Estimates, from a fitted model

For each compound: ML-estimated band gap [electronvolts]; ML-estimated formation energy [eV/atom]; ML-estimated high-frequency dielectric constant
Na0.1Li0.4GePb1.75S4 = 2.06 -0.59 7.6
Tl4Sb6S7Se4 = 1.38 -0.33 10
AlSr6N5 = 1.47 -0.89 5.0
Sr2Ni0.98Mg0.02WO6 = 3.19 -2.63 4.3
Ba0.2Ca0.8Fe2O4 = 2.15 -2.19 4.8
Sn0.92Mg0.08Cl2 = 3.77 -1.17 4.7
CsNa5Te3 = 2.53 -1.10 4.0
Ni3O2Br2 = 2.71 -0.99 4.5
CoC2Cl2O10 = 4.39 -0.48 2.8
Ba0.2Pb0.8S = 1.29 -0.89 11
GdZn3P3 = 0.71 -0.75 12
RbGeAl3O7 = 6.02 -2.94 2.6
Cr2PtSe4 = 0.59 -0.60 15
AgScAs2S6 = 1.72 -0.63 7.5
magnesium indium telluride = 1.56 -0.59 7.6
Cr0.7Mo0.3F6 = 3.21 -2.18 2.6
TbRb3Cl6 = 6.39 -2.42 2.4
Sn2AlTa5O18 = 4.23 -2.83 4.5
KGdSe2 = 3.10 -1.98 5.3
Rb0.1Cs0.9SbTe2 = 0.55 -0.58 10
Ag6AsS5Cl = 1.48 -0.20 6.4
CrHg2.95Eu0.05Pb2O8 = 2.33 -1.13 5.1
Ag0.9187Cu0.0093K2.07GdCl6 = 4.28 -2.12 2.9
AlKSe2 = 3.54 -1.35 4.1